Learned estimates of DFT results for known or invented materials (not simulated directly)

crystal & theory & remark & ΔV$_{th}$ [V] \\
\hline
a-SiO$_2$/(Y,Sr)O$_x$/a-HfO$_2$ (Y:Sr = 75:25 in the interlayer) & ML-r²SCAN & a learned potential made the glass; this method failed a lab check; the HfO2 is largely crystalline & -0.636 \\
a-SiO$_2$/(Sc,Te)O$_x$/a-HfO$_2$ (Sc:Te = 50:50 in the interlayer) & ML-r²SCAN & a learned potential made the glass; this method failed a lab check; the HfO2 is largely crystalline & -0.478 \\